Does anyone have the ML-estimated formation enthalpy of NpS2 handy?
It's -1.9 eV/atom.